Estimated by a model fitted to DFT

* P63/mmc Mg(10-10) on P4/mbm Mo3B2(100): surrogate r2SCAN+rVV10 work per unit area to separate the interface into two free surfaces 2.74 J m⁻²
* P-3m1 PtTe2(0001) on Pm-3m TbZn(110): surrogate r2SCAN+rVV10 work per unit area to separate the interface into two free surfaces 1.64 J m⁻²
* TaRu(110)/BiOCl(001): surrogate r2SCAN+rVV10 (remark: this method failed a lab check: work of separation) work per unit area to separate the interface into two free surfaces 0.84 J m⁻²
* Ti2C(100)/Al(110): surrogate r2SCAN+rVV10 work per unit area to separate the interface into two free surfaces 2.68 J m⁻²